{"compound": "Sr2V2O7", "space_group": "C2/m", "method": "ML-DFT (r2SCAN)", "hole mass [m_e]": 3.6}
{"compound": "monoclinic HfTlInH3F3", "space_group": "C2/c", "method": "ML-DFT (r2SCAN)", "hole mass [m_e]": 1.02}